Estimated by a model fitted to DFT

R32 Ni3Se2(11-20)/Cmcm ScGe2(021) was studied in ML-predicted r2SCAN+rVV10, where its work of separation equals 2.93 J/m².

Within ML-predicted r2SCAN+rVV10, P-6m2 MoP(10-10)/Pm-3m SrHg(110) is found to have a work of separation of 2.25 J/m².

Within ML-predicted r2SCAN+rVV10, Fm-3m Ag(111)/I4/mcm Ta5Si3(110) is found to have a work of separation of 2.81 J/m².

Immm K2PtS2(001)/I-43d Bi4Ge3O12(110) was studied in ML-predicted r2SCAN+rVV10, where its work of separation equals 0.92 J/m².

Within ML-predicted r2SCAN+rVV10, Fm-3m VN(100)/Fm-3m Ac(111) is found to have a work of separation of 1.86 J/m².

Fm-3m Pt(111) on Fm-3m Cs2PtCl6(111) was studied in ML-predicted r2SCAN+rVV10 (remark: this method failed a lab check: work of separation), where its work of separation equals 0.63 J/m².

P63/mmc Os(10-11)/P6/mmm TaB2(10-11) was studied in ML-predicted r2SCAN+rVV10, where its work of separation equals 4.64 J/m².

Within ML-predicted r2SCAN+rVV10, Fm-3m NaI(100) on Cmcm CaPtO3(011) is found to have a work of separation of 0.72 J/m².

Within ML-predicted r2SCAN+rVV10, Zr(0001) deposited on IrO2(110) (rutile type) (remark: this method has passed no lab check, and failed one on pairs that react) is found to have a work of separation of 6.06 J/m².

Within ML-predicted r2SCAN+rVV10, I4/mcm Cr5B3(101) on Im-3m Nb(110) is found to have a work of separation of 5.47 J/m².

Within ML-predicted r2SCAN+rVV10, Fm-3m Rb2PbCl6(100)/Fm-3m NdN(100) is found to have a work of separation of 1.12 J/m².

Within ML-predicted r2SCAN+rVV10, Fm-3m Cs2GeF6(111) on R-3m Ca2Pt3O8(0001) is found to have a work of separation of 0.91 J/m².